Estimates from a network trained on simulations (not calculations).

Crystal & Symmetry & Functional & Bulk modulus [GPa] \\
\hline
Sc5GeFe5 & P43 & ML-r2SCAN+rVV10 & 87 \\
Ca5NbNiIr2Pt & P1 & ML-r²SCAN & 59 \\
Mg5Cu2Pd3 & P2 & ML-r²SCAN & 88 \\
Er3Mg20Zn10Ga3Si4 & Fm-3m & ML-r²SCAN & 60 \\